These calculated values have been blurred a little, so none is exact

Compound	Symmetry	Case	Theory	Remark	Result
zinc-blende Si₀.₅Ge₀.₅	F4̄3m	Ga replacing Si neighboring B replacing Ge (Ga(Si)–B(Ge)), an ordered alloy	approximate HSE	-	Eb (Fermi level in the middle of the gap, > 0 is attractive) -0.42 eV
cubic BAs	F4̄3m	C replacing As neighboring an As antisite on the B site (C(As)–As(B))	approximate HSE	As_B–C_As(+1) can rearrange into a lower defect; As_B–C_As can rearrange into a lower defect	Eb ((As(B)–C(As))• formed from As(B)•• + C(As)′, > 0 is attractive) 1.95 eV
HfO2	Pca21	Sc on Hf's site next to a vacancy of O	approximate HSE	-	Eb ((Sc(Hf)–V(O))× formed from Sc(Hf)′ + V(O)•, > 0 is attractive) 0.69 eV
monoclinic ZrO2	P21/c	Sc on Zr's site next to Ti on Zr's site	approximate HSE	-	Eb (neutral defects, > 0 is attractive) -0.18 eV